Learned estimates of DFT results (not first-principles results).

[ML-r²SCAN] HfV2B4 (space group Immm), (105) surface: electron work function = 4.3 eV
[ML-r2SCAN+U] FeSb2F12 (space group P-1), at 300 K: isotopically pure lattice thermal conductivity = 1.4 W m-1 K-1
[ML-r²SCAN] As2 Er1 O6 Tl3 (space group Pc) (remark: 4f levels left out): estimated E_gap = 2.7 eV
[ML-r2SCAN with hybrid band edges] amorphous Pr0.5Ti0.5O1.5N0.17 on GaN (remark: a learned potential made the glass; this method failed a lab check; 4f levels left out): conduction-band offset ΔE_c (Pr0.5Ti0.5O1.5N0.17 relative to GaN) = 1.1 eV